Estimates from a network trained on simulations for known or invented materials:

Formula; Symmetry; System; Method; Remark; Result
Na2O(110)/FeAs2(010); -; -; ML-r²SCAN+rVV10; this method failed a lab check; ideal work of separation 0.92 J m⁻²
KNiPbO4·H2O; Pmn21; (100) surface, from the bulk band edges; ML-HSE; -; ionization potential (IP) 5.97 eV
a-As27Sb17Se56; -; -; ML-r²SCAN with HSE06's shift; "a learned potential made the glass; this method failed a lab check"; estimated E_Tauc 1.42 eV
NiAlSi; P21/m; (010) surface; ML-r²SCAN; -; surface energy 1.63 J m⁻²
Sr3Pu2O7; Cmcm, #63; -; ML-r²SCAN; -; effective mass of holes 4.9 mₑ
Fm-3m Au(100) on I41/amd ScVO4(101); -; -; ML-r²SCAN+rVV10; this method failed a lab check; ideal work of separation 0.62 J m⁻²
a-Si0.87Hf0.13O0.839N0.774; -; -; ML-r²SCAN; a learned potential made the glass; dielectric constant κ (static) 7.6
Mg5SrTe6; C2/m; at 300 K; ML-r²SCAN+rVV10; -; isotope-pure lattice thermal conductivity (LTC) 1.59 W m⁻¹ K⁻¹
LaIn2; P63/mmc, #194; -; ML-r²SCAN; -; shear modulus 35.3 GPa
RuPt2; Fddd; -; ML-HSEsol; -; estimated E_gap 0.00 eV
amorphous As63Mg37 oxynitride with 19% N; -; -; ML-HSE; a learned potential made the glass; estimated bandgap with tail states 3.73 eV
interface between amorphous SrO and monolayer WSe2; -; -; ML-r²SCAN with hybrid band edges; "a learned potential made the glass; this method failed a lab check"; electron barrier height 2.22 eV
junction between ZnxCd1−xS (x = 0.5625) and Al0.25Ga0.75As0.875P0.125 (substrate: GaAs(001)); -; -; ML-HSE06 with spin–orbit coupling; this method failed a lab check; E_c(Al0.25Ga0.75As0.875P0.125) - E_c(Zn0.5625Cd0.4375S) 0.48 eV
a-As17Si16Sb14Te50Se3; -; -; ML-r²SCAN+D3; a learned potential made the glass; formation energy E_f 0.03 eV atom⁻¹
Sc2Ca2PtAuZn2; P-4m2, #115; -; ML-r²SCAN; -; plasma energy 4.71 eV
NiClBr; P63mc, #186; -; ML-r²SCAN+U+rVV10; -; electron band mass 5.6 mₑ